Surrogate-model predictions

CsS(101)/AlSb(110) junction | ML-estimated r²SCAN+rVV10 | work of separation 0.64 J/m²
Mo2B(101)/Ni2In3(0001) junction | ML-estimated r²SCAN+rVV10 | work of separation 2.88 J/m²
P-3m1 SiTe2(0001) on Fd-3m C(111) | ML-estimated r²SCAN+rVV10 (remark: this method failed a lab check: work of separation) | work of separation 2 J/m²
CaAgAs(10-10)/cubic GeTe(111) junction | ML-estimated r²SCAN+rVV10 | work of separation 1.24 J/m²
interface between Ba(110) and Y-ended aluminium diboride-structured YB2(0001) | ML-estimated r²SCAN+rVV10 (remark: this method has passed no lab check, and failed one on pairs that react) | work of separation 1.14 J/m²
RuAl(110)/ZrN(100) junction | ML-estimated r²SCAN+rVV10 | work of separation 2.85 J/m²
interface between Cu3Au(111) and B-ended aluminium diboride-structured MgB2(10−14) | ML-estimated r²SCAN+rVV10 (remark: this method has passed no lab check, and failed one on pairs that react) | work of separation 2.46 J/m²
ZrRu(110)/RuSb2(110) junction | ML-estimated r²SCAN+rVV10 (remark: this method failed a lab check: work of separation) | work of separation 2.99 J/m²
Si(110)/ZnSnP2(110) junction | ML-estimated r²SCAN+rVV10 | work of separation 2.48 J/m²
Pd(111)/SrMg2N2(10-11) junction | ML-estimated r²SCAN+rVV10 (remark: this method failed a lab check: work of separation) | work of separation 1.75 J/m²
TaN(10-10) (P-6m2)/Ni3S2(10-11) junction | ML-estimated r²SCAN+rVV10 | work of separation 1.17 J/m²
Pnnm CrB4(100) on Pm-3m RuAl(110) | ML-estimated r²SCAN+rVV10 | work of separation 4.73 J/m²